Machine-learning estimates, not calculations

wurtzite AlN (space group P63mc), nearest-neighbour pair of a single Sr atom replacing Al and substitutional O on the N site | ML-predicted HSE06 (remark: shallow levels aren't counted) | transition level for +2/+1 relative to the VBM: 0.19 eV
α-quartz SiO2, complex of a Ge atom occupying a Si site and P in place of one Si atom | surrogate HSE06 (remark: shallow levels aren't counted) | thermodynamic charge transition level (+1/-1) from the valence band: 5.52 eV
polar orthorhombic HfO2, substitutional Sc on the Hf site paired with W occupying one Hf site at nearest-neighbour distance | estimated HSE06 (remark: shallow levels aren't counted) | transition level above valence band (0/-1): 3.67 eV
4H-SiC, substitutional Cr on the Si site adjacent to In on the C sublattice | estimated HSE06 (remark: shallow levels aren't counted) | transition level above valence band (+3/+2): 0.03 eV
silicon, Ni_i defect in the first coordination shell of interstitial C | ML-predicted HSE06 (remark: shallow levels aren't counted) | ε(+1/0) above the valence band maximum: 0.18 eV
Si2N2O (space group Cmc21), vacancy of Si next to interstitial K | ML-HSE06 (remark: shallow levels aren't counted) | (-2/-3) level measured from the valence band maximum: 3.97 eV
α-Al2O3, Ag on Al's site next to Br on O's site | estimated HSE06 (remark: shallow levels aren't counted) | transition level above valence band (+3/+1): 0.26 eV
baddeleyite (ZrO2), nearest-neighbor pair of indium replacing a zirconium atom and calcium replacing a zirconium atom | ML-HSE06 (remark: shallow levels aren't counted) | -1/-3 level relative to the VBM: 1.67 eV